a-Co–Fe–Ta (47 at.% Co, 38 at.% Fe and 15 at.% Ta) | ML-DFT-r2SCAN (remark: a learned potential made the glass) | density 10.3 g/cm³
amorphous Si43Ge32Al25 oxide | ML-r2SCAN+rVV10 (remark: a learned potential made the glass) | density 2.9 g/cm³
non-crystalline Zr<sub>0.47</sub>Hf<sub>0.31</sub>Al<sub>0.22</sub>O<sub>x</sub> | ML-r2SCAN+rVV10 (remark: a learned potential made the glass) | density 6.4 g/cm³
non-crystalline Bi<sub>0.67</sub>Te<sub>0.33</sub>O<sub>x</sub> | ML-r2SCAN+rVV10 (remark: a learned potential made the glass) | density 7.5 g/cm³
amorphous Zn64Sn25In11 oxide | ML-r2SCAN+rVV10 (remark: a learned potential made the glass) | density 6.1 g/cm³
non-crystalline Sb–Se–S (19 at.% Sb, 40 at.% Se and 41 at.% S) | ML-r2SCAN+rVV10 (remark: a learned potential made the glass) | density 3.9 g/cm³
amorphous In47Al30Ti17Zn6 oxide | ML-r2SCAN+rVV10 (remark: a learned potential made the glass) | density 5.3 g/cm³
non-crystalline Zn<sub>0.57</sub>Te<sub>0.23</sub>Al<sub>0.2</sub>O<sub>x</sub> | ML-r2SCAN+rVV10 (remark: a learned potential made the glass) | density 5.1 g/cm³
amorphous Sn41In34Hf25 oxide | ML-r2SCAN+rVV10 (remark: a learned potential made the glass) | density 7.4 g/cm³
amorphous Mo67Al33 oxynitride with 63% N | ML-r2SCAN+rVV10 (remark: a learned potential made the glass) | density 5.3 g/cm³
amorphous Ti32Sb10Se58 | ML-r2SCAN+rVV10 (remark: a learned potential made the glass) | density 4.7 g/cm³
non-crystalline Sn–As–Te (23 at.% Sn, 55 at.% As and 22 at.% Te) | ML-r2SCAN+rVV10 (remark: a learned potential made the glass) | density 5.6 g/cm³